Rough figures, taken from calculations and perturbed at random

With approximate HSE06, we obtain for a magnesium-on-aluminum substitution next to a lithium-on-aluminum substitution (Mg<sub>Al</sub>–Li<sub>Al</sub>) in AlN a pairing energy for Li<sub>Al</sub>[0] + Mg<sub>Al</sub>[-] ⇌ (Li<sub>Al</sub>–Mg<sub>Al</sub>)[-] (energy released on pairing) of 0.35 eV. With approximate HSE06, we obtain for a scandium-on-silicon substitution next to a boron-on-carbon substitution (Sc<sub>Si</sub>–B<sub>C</sub>) in 4H-SiC (remark: B_C–Sc_Si can rearrange into a lower defect) a pairing energy for B<sub>C</sub>[0] + Sc<sub>Si</sub>[-] ⇌ (B<sub>C</sub>–Sc<sub>Si</sub>)[-] (energy released on pairing) of 0.73 eV. With approximate HSE06, we obtain for Ca on Hf's site next to Ti on Hf's site in monoclinic HfO2 (space group P21/c) a pairing energy for Ca<sub>Hf</sub>[2-] + Ti<sub>Hf</sub>[-] ⇌ (Ca<sub>Hf</sub>–Ti<sub>Hf</sub>)[3-] (energy released on pairing) of -0.64 eV. Calculations on Mg on C's site next to a vacancy of C in C (space group Fd-3m) with approximate HSE06 yield a pairing energy for Mg<sub>C</sub>[-] + V<sub>C</sub>[-] ⇌ (Mg<sub>C</sub>–V<sub>C</sub>)[2-] (energy released on pairing) of 7.86 eV. Calculations on N on O's site next to a vacancy of O in cubic Y2O3 (space group Ia-3) with approximate HSE06 yield a pairing energy for neutral defects (energy released on pairing) of 2.21 eV. Calculations on a native silicon interstitial next to an arsenic substitutional (Si<sub>i</sub>–As<sub>Si</sub>) in Si with approximate HSE06 (remark: As_Si–Si_i(0) has rearranged away from the named sites) yield a pairing energy for neutral defects (energy released on pairing) of 0.69 eV. Calculations on a carbon-on-gallium substitution next to an aluminum-on-gallium substitution (C<sub>Ga</sub>–Al<sub>Ga</sub>) in GaN with approximate HSE06 yield a pairing energy for neutral defects (energy released on pairing) of 0.2 eV. With approximate HSE06, we obtain for the oxygen vacancy next to the oxygen vacancy (V<sub>O</sub>–V<sub>O</sub>) in low quartz (SiO<sub>2</sub>) a pairing energy for neutral defects (energy released on pairing) of 0.6 eV.